Estimates for ideal, clean interfaces

At the ML-r2SCAN+rVV10 level, A15 Nb$_{3}$Au(100) covered by tetragonal niobium arsenide (001) shows an ideal work of separation of 4.25 J m-2.

According to ML-r2SCAN+rVV10, P4/nmm InBi(001) on I-42d SiO2(001) (remark: this method failed a lab check: work of separation) has an ideal work of separation of 0.96 J m-2.

According to ML-r2SCAN+rVV10, monoclinic indium tantalate (110) covered by tetragonal niobium arsenide (103) (remark: this method failed a lab check: work of separation) has an ideal work of separation of 1.27 J m-2.

According to ML-r2SCAN+rVV10, tetragonal platinum(II) sulfide (100) covered by hcp lutetium(10$\bar{1}$1) (remark: this method failed a lab check: work of separation) has an ideal work of separation of 4.43 J m-2.

At the ML-r2SCAN+rVV10 level, bcc niobium(110) covered by cubic TiIr$_{3}$(100) shows an ideal work of separation of 5.97 J m-2.

At the ML-r2SCAN+rVV10 level, tetragonal Nb$_{4}$N$_{5}$(001) covered by cubic yttrium antimonide (100) shows an ideal work of separation of 1.11 J m-2.

According to ML-r2SCAN+rVV10, the V-terminated trivanadium silicide (001)–CuAu(101) interface (remark: this method has passed no lab check, and failed one on pairs that react) has an ideal work of separation of 3.15 J m-2.

At the ML-r2SCAN+rVV10 level, hexagonal tungsten carbide (11$\bar{2}$0) covered by tetragonal copper dialuminide (110) shows an ideal work of separation of 3.64 J m-2.

According to ML-r2SCAN+rVV10, cubic tin telluride (110) covered by cubic LuMg(110) (remark: this method failed a lab check: work of separation) has an ideal work of separation of 1.53 J m-2.

At the ML-r2SCAN+rVV10 level, R-3m TlBiS2(10-14) on Cmcm CaPtO3(010) shows an ideal work of separation of 1.27 J m-2.

At the ML-r2SCAN+rVV10 level, P63mc MoN(10-10) on Pm-3m PdCu3(100) shows an ideal work of separation of 3.06 J m-2.

According to ML-r2SCAN+rVV10, Pm-3m NiAl(110) on Pnma LaFeO3(100) (remark: this method failed a lab check: work of separation) has an ideal work of separation of 1.54 J m-2.

At the ML-r2SCAN+rVV10 level, bcc sodium(110) covered by rutile iridium oxide (110) shows an ideal work of separation of 2.43 J m-2.

At the ML-r2SCAN+rVV10 level, cubic HoTl(110) covered by tetragonal niobium phosphide (103) shows an ideal work of separation of 2.3 J m-2.

According to ML-r2SCAN+rVV10, P42/n Hf3Ge(110) on Pnma Ru4Si3(001) has an ideal work of separation of 4.85 J m-2.

At the ML-r2SCAN+rVV10 level, tetragonal iron palladium (001) covered by cubic LaCd(110) shows an ideal work of separation of 3.03 J m-2.